Surrogate-model predictions

monoclinic Ni3Sn4 (100) grown on hexagonal Be (0001) by ML-r2SCAN+rVV10 → work of separation 2.66 J/m²
cubic TiIr3 (110) grown on cubic GaAs (110) by ML-r2SCAN+rVV10 (remark: this method failed a lab check: work of separation) → work of separation 3.33 J/m²
tetragonal Co2B (101) grown on tetragonal Ta2Si (211) by ML-r2SCAN+rVV10 → work of separation 4.65 J/m²
I4/mcm Mo2B(001) on I4/m Hf5Te4(110) by ML-r2SCAN+rVV10 → work of separation 2.25 J/m²
Cu3Au (111) coating on V-terminated SrVO3 (001) (cubic perovskite type) by ML-r2SCAN+rVV10 (remark: this method has passed no lab check, and failed one on pairs that react) → work of separation 1.19 J/m²
Cmcm CaAg(111) on Fm-3m Pt(111) by ML-r2SCAN+rVV10 → work of separation 3.34 J/m²
fcc Ag (100) grown on body-centered tetragonal In (101) by ML-r2SCAN+rVV10 → work of separation 1.68 J/m²
Be(0001) on RuSi(110) (caesium chloride structure) by ML-r2SCAN+rVV10 (remark: this method has passed no lab check, and failed one on pairs that react) → work of separation 3.18 J/m²
β-Mo2N (001) grown on tetragonal Sr4P2O (110) by ML-r2SCAN+rVV10 (remark: this method failed a lab check: work of separation) → work of separation 0.92 J/m²
tetragonal NaMgAs (001) grown on tetragonal PdS (101) by ML-r2SCAN+rVV10 → work of separation 0.98 J/m²
rhombohedral NaInSe2 (01-12) grown on scheelite-type SrZnF4 (112) by ML-r2SCAN+rVV10 → work of separation 0.79 J/m²
Na(110) on C-ended Ti3AlC(001) (antiperovskite structure) by ML-r2SCAN+rVV10 (remark: this method has passed no lab check, and failed one on pairs that react) → work of separation 0.94 J/m²
hexagonal Zr (10-11) grown on hexagonal Ru2B3 (10-10) by ML-r2SCAN+rVV10 → work of separation 5.09 J/m²
hexagonal Nb3S4 (10-10) grown on L12 NbRh3 (110) by ML-r2SCAN+rVV10 → work of separation 2.47 J/m²
tetragonal TaO2 (100) grown on rhombohedral MoS2 (0001) by ML-r2SCAN+rVV10 (remark: this method failed a lab check: work of separation) → work of separation 0.3 J/m²
rhombohedral CrGeTe3 (0001) grown on cubic CeO2 (111) by ML-r2SCAN+rVV10 → work of separation 0.4 J/m²